amorphous Fe42B31W18Al9 | ML-DFT-r2SCAN (remark: a learned potential made the glass; the modulus is about 15% above a fully relaxed glass's) | E-modulus 208 GPa
MgSiOx glass (Mg:Si = 55:45) | ML-r2SCAN+rVV10 (remark: a learned potential made the glass) | E-modulus 101 GPa
SnSiZnInOx glass (Sn:Si:Zn:In = 38:33:17:12) | ML-r2SCAN+rVV10 (remark: a learned potential made the glass) | E-modulus 95 GPa
GaTiInOx glass (Ga:Ti:In = 55:30:15) | ML-r2SCAN+rVV10 (remark: a learned potential made the glass) | E-modulus 113 GPa
amorphous Hf70Y30 oxide | ML-r2SCAN+rVV10 (remark: a learned potential made the glass) | E-modulus 138 GPa
La–B–C glass (56 at.% La, 34 at.% B and 10 at.% C, ρ = 2.719 g/cm³) | ML-r2SCAN+rVV10 (remark: a learned potential made the glass) | E-modulus 72 GPa
B–C glass (32 at.% B and 68 at.% C, ρ = 2.501 g/cm³) | ML-r2SCAN+rVV10 (remark: a learned potential made the glass) | E-modulus 343 GPa
GeAsSe glass (atomic ratio Ge:As:Se = 10:40:50) | ML-r2SCAN+rVV10 (remark: a learned potential made the glass) | E-modulus 16.8 GPa
amorphous Hf82Sc18 oxynitride with 50% N | ML-r2SCAN+rVV10 (remark: a learned potential made the glass) | E-modulus 162 GPa
HfZrYSiOx glass (Hf:Zr:Y:Si = 58:18:15:9) | ML-r2SCAN+rVV10 (remark: a learned potential made the glass) | E-modulus 135 GPa
non-crystalline Fe–Cr–P (87 at.% Fe, 2 at.% Cr and 11 at.% P) | ML-DFT-r2SCAN (remark: a learned potential made the glass; the modulus is about 15% above a fully relaxed glass's) | E-modulus 145 GPa
Si–As–Se glass (17 at.% Si, 44 at.% As and 39 at.% Se) | ML-r2SCAN+rVV10 (remark: a learned potential made the glass) | E-modulus 17.3 GPa
lanthanum barium oxide glass (Ba/(La+Ba) = 0.12) | ML-r2SCAN+rVV10 (remark: a learned potential made the glass) | E-modulus 67 GPa
boron silicon oxide glass (Si/(B+Si) = 0.19) | ML-r2SCAN+rVV10 (remark: a learned potential made the glass) | E-modulus 31.6 GPa
amorphous Ga41Cu29W24In6 oxide | ML-r2SCAN+rVV10 (remark: a learned potential made the glass) | E-modulus 63 GPa
SnZnWOx glass (Sn:Zn:W = 49:29:22) | ML-r2SCAN+rVV10 (remark: a learned potential made the glass) | E-modulus 94 GPa